Estimated by a model fitted to DFT

Task: estimate the ML-estimated hybrid DFT (HSE06) result for the Sn_Zr–La_Zr center in monoclinic ZrO2 (space group P2_1/c).
Answer: association energy (positive means attraction) for La_Zr× + Sn_Zr× ⇌ (La_Zr-Sn_Zr)× 0.43 eV

Task: estimate the estimated hybrid DFT (HSE06) result for the Sc_In–Mg_Ga center in InGaZnO4 (space group P2/m) (ordered alloy structure) (remark: shallow levels aren't counted).
Answer: (-/0) acceptor level below the conduction band 2.52 eV

Task: estimate the ML-estimated hybrid DFT (HSE06) result for the N_i–Zn_Cd center in sphalerite-type CdTe (remark: shallow levels aren't counted).
Answer: (-/0) acceptor level below the conduction band 0.82 eV

Q: What does surrogate hybrid DFT (HSE06) give for the Ta_Si–P_Hf center in hafnon (HfSiO4)?
A: The association energy (positive means attraction) for Fermi energy at the valence band edge is 0.39 eV.

Q: What does estimated hybrid DFT (HSE06) give for manganese hopping between interstitial positions in ordered ferroelectric Hf0.5Zr0.5O2 (+3 charge state)?
A: The migration barrier is 2.23 eV.

Q: What does estimated hybrid DFT (HSE06) give for Zr on Sc's site next to interstitial Na in cubic Sc2O3 (space group Ia-3)?
A: The association energy (positive means attraction) for Zr_Sc• + Na_i• ⇌ (Zr_Sc-Na_i)•• is -0.2 eV.

Q: What does ML-predicted hybrid DFT (HSE06) give for Mn on Ti's site next to interstitial Cu in anatase TiO2 (space group I41/amd) (remark: shallow levels aren't counted)?
A: The (0/+) donor level above the valence band is 2.24 eV.

Q: What does ML-predicted hybrid DFT (HSE06) give for Li migration by the vacancy mechanism in Ga2O3 (space group C2/m) (β-phase, on Ga's site, paired with a vacancy of Ga, charge -5)?
A: The migration barrier is 1.7 eV.

Task: estimate the surrogate hybrid DFT (HSE06) result for the K_i–H_i center in baddeleyite-type HfO2.
Answer: association energy (positive means attraction) for neutral pair from neutral constituents 3.44 eV

Q: What does ML-predicted hybrid DFT (HSE06) give for the Li_Si–Ba_Si center in alpha-quartz SiO2 (space group P3_221) (remark: shallow levels aren't counted)?
A: The (5-/3-) transition level above the valence band is 5.55 eV.

Task: estimate the ML-hybrid DFT (HSE06) result for diffusion of the N_C-V_C complex in 4H-SiC (+3 charge state).
Answer: migration barrier 4.56 eV

Task: estimate the estimated hybrid DFT (HSE06) result for the Cr_i–Na_Zn center in wurtzite ZnO (space group P6_3mc) (remark: shallow levels aren't counted).
Answer: (+/2+) double donor level above the valence band 1.1 eV

Task: estimate the ML-estimated DFT (r2SCAN) result for lanthanum hopping between interstitial positions in diamond-cubic C (+1 charge state).
Answer: migration barrier 3 eV

Task: estimate the ML-predicted hybrid DFT (HSE06) result for the Si_N–C_N center in wurtzite GaN (space group P6_3mc) (remark: shallow levels aren't counted).
Answer: (-/0) acceptor level above the valence band 2 eV

Q: What does ML-predicted hybrid DFT (HSE06) give for the Re_Mo–F_S center in 2H-MoS2?
A: The association energy (positive means attraction) for F_S′ + Re_Mo× ⇌ (F_S-Re_Mo)′ is 0.37 eV.

Task: estimate the ML-predicted hybrid DFT (HSE06) result for diffusion of the C_O-V_O complex in rutile GeO2 (neutral).
Answer: migration barrier 2.9 eV

Task: estimate the surrogate hybrid DFT (HSE06) result for the V_Si–Pt_Si center in zincblende Si0.5Ge0.5 (space group F-43m) (ordered alloy structure).
Answer: association energy (positive means attraction) for Pt_Si• + V_Si× ⇌ (Pt_Si-V_Si)• 0.79 eV

Q: What does surrogate hybrid DFT (HSE06) give for a vanadium interstitial defect paired with carbon on the boron site in h-BN (remark: shallow levels aren't counted)?
A: The (2-/-) double acceptor level below the conduction band is 0.23 eV.

Task: estimate the ML-estimated hybrid DFT (HSE06) result for O on As's site next to Y on Ga's site in zinc-blende GaAs (space group F-43m) (remark: shallow levels aren't counted).
Answer: (-/+) transition level above the valence band 0.89 eV

Q: What does ML-predicted DFT (r2SCAN) give for diffusion of the Zr_Y-V_Y complex in rhombohedral YOF (-2 charge state)?
A: The migration barrier is 3.33 eV.

Task: estimate the surrogate DFT (r2SCAN) result for diffusion of the Pt_Nb-V_Nb complex in bcc Nb.
Answer: migration barrier 1.45 eV

Task: estimate the surrogate hybrid DFT (HSE06) result for interstitial Ni next to interstitial vanadium (V, which isn't a vacancy) in diamond-cubic Ge (space group Fd-3m).
Answer: association energy (positive means attraction) for Ni_i× + vanadium_i• ⇌ (Ni_i-vanadium_i)• 0.33 eV

Task: estimate the surrogate hybrid DFT (HSE06) result for diffusion of the Br_O-V_O complex in hexagonal La2O3 (+1 charge state).
Answer: migration barrier 2.85 eV

Q: What does ML-estimated hybrid DFT (HSE06) give for Li on Zn's site next to Mg on Zn's site in zinc-blende ZnSe (space group F-43m)?
A: The association energy (positive means attraction) for Li_Zn′ + Mg_Zn× + h⁺ ⇌ (Li_Zn-Mg_Zn)× is 0.04 eV.

Q: What does ML-hybrid DFT (HSE06) give for the V_O–Hf_Mg center in periclase (MgO) (remark: shallow levels aren't counted)?
A: The (0/+) donor level above the valence band is 5.51 eV.

Q: What does ML-predicted hybrid DFT (HSE06) give for the Si_Sn–Fe_Sn center in tetragonal rutile SnO2?
A: The association energy (positive means attraction) for Fe_Sn• + Si_Sn• ⇌ (Fe_Sn-Si_Sn)•• is 0.24 eV.

Q: What does surrogate hybrid DFT (HSE06) give for the S_P–Ga_P center in cubic InP (space group F-43m)?
A: The association energy (positive means attraction) for Ga_P• + S_P• ⇌ (Ga_P-S_P)•• is -0.09 eV.

Task: estimate the ML-hybrid DFT (HSE06) result for the Na_i–Hf_Al center in θ-Al2O3 (remark: shallow levels aren't counted).
Answer: (0/2+) transition level below the conduction band 1.61 eV

Q: What does ML-hybrid DFT (HSE06) give for Fe on Ce's site next to interstitial Cu in ceria (CeO2) (space group Fm-3m) (remark: shallow levels aren't counted)?
A: The (0/+) donor level above the valence band is 2.1 eV.

Task: estimate the estimated hybrid DFT (HSE06) result for the F_As–Ag_B center in cubic BAs.
Answer: association energy (positive means attraction) for neutral pair from neutral constituents 3.42 eV

Task: estimate the estimated hybrid DFT (HSE06) result for the V_Si–Ca_Zr center in ZrSiO4 (space group I4_1/amd).
Answer: association energy (positive means attraction) for neutral pair from neutral constituents 1.6 eV

Q: What does estimated hybrid DFT (HSE06) give for the Li_i–Mg_In center in c-In2O3?
A: The association energy (positive means attraction) for Mg_In′ + Li_i• ⇌ (Mg_In-Li_i)× is 0.64 eV.